{"formula": "Ce4In18Cu3Ru7", "sg": "I4/mcm", "xc": "ML-r²SCAN", "reflectance (dip in reflectance) [%]": 46.9}
{"formula": "Zr2Co2Ir2ZnIn", "sg": "P-4m2", "xc": "ML-r²SCAN", "reflectance (dip in reflectance) [%]": 43.9}
{"formula": "LaMgZnCo4Pt2", "sg": "#191", "xc": "ML-r²SCAN", "reflectance (dip in reflectance) [%]": 51.4}
{"formula": "YInAs2 (yttrium indium arsenide)", "sg": "#166", "xc": "ML-r²SCAN", "reflectance (dip in reflectance) [%]": 41.5}
{"formula": "DyPd2As2", "sg": "I4/mmm", "xc": "ML-r²SCAN", "reflectance (dip in reflectance) [%]": 42.7}
{"formula": "Sc4Rh3 intermetallic", "sg": "#166", "xc": "ML-r²SCAN", "reflectance (dip in reflectance) [%]": 34.7}
{"formula": "Y3La3IrRh2", "sg": "P-62m", "xc": "ML-r²SCAN", "reflectance (dip in reflectance) [%]": 45.4}
{"formula": "La3YRu2", "sg": "C2/m", "xc": "ML-r²SCAN", "reflectance (dip in reflectance) [%]": 49.4}
{"formula": "CaTiSe2F", "sg": "#129", "xc": "ML-r2SCAN+rVV10", "reflectance (dip in reflectance) [%]": 22.9}
{"formula": "La4ZrIr5 intermetallic", "sg": "#123", "xc": "ML-r²SCAN", "reflectance (dip in reflectance) [%]": 45.4}
{"formula": "Ca4Pt7Sn6 intermetallic", "sg": "#162", "xc": "ML-r²SCAN", "reflectance (dip in reflectance) [%]": 41.3}
{"formula": "La2Zn3In3 intermetallic", "sg": "#47", "xc": "ML-r²SCAN", "reflectance (dip in reflectance) [%]": 63.1}
{"formula": "Mg2Ag3Ga2 intermetallic", "sg": "#12", "xc": "ML-r²SCAN", "reflectance (dip in reflectance) [%]": 64.7}
{"formula": "Ca2Ru3Ir2C4 (calcium ruthenium iridium carbide)", "sg": "#69", "xc": "ML-r²SCAN", "reflectance (dip in reflectance) [%]": 42.7}
{"formula": "La2ScRu", "sg": "P-3m1", "xc": "ML-r²SCAN", "reflectance (dip in reflectance) [%]": 51.8}
{"formula": "Sr2GaGe (strontium gallium germanide)", "sg": "#194", "xc": "ML-r²SCAN", "reflectance (dip in reflectance) [%]": 36.9}
{"formula": "YMg2Zn3 intermetallic", "sg": "#191", "xc": "ML-r²SCAN", "reflectance (dip in reflectance) [%]": 55.4}
{"formula": "SnRh6Sb4 (tin rhodium antimonide)", "sg": "#187", "xc": "ML-r²SCAN", "reflectance (dip in reflectance) [%]": 45.8}
{"formula": "MoAuSb (molybdenum gold antimonide)", "sg": "#129", "xc": "ML-r²SCAN", "reflectance (dip in reflectance) [%]": 52.5}
{"formula": "RhMgAuIn intermetallic", "sg": "#216", "xc": "ML-r²SCAN", "reflectance (dip in reflectance) [%]": 38.9}
{"formula": "Ca3Ac3Sc8", "sg": "I4/mmm", "xc": "ML-r²SCAN", "reflectance (dip in reflectance) [%]": 50.3}
{"formula": "Yb7ThAl2Rh2Au3", "sg": "#139", "xc": "ML-r²SCAN", "reflectance (dip in reflectance) [%]": 47.6}
{"formula": "BaPd2Ga intermetallic", "sg": "#166", "xc": "ML-r²SCAN", "reflectance (dip in reflectance) [%]": 39.0}
{"formula": "LaAsCr", "sg": "#12", "xc": "ML-r²SCAN", "reflectance (dip in reflectance) [%]": 37.7}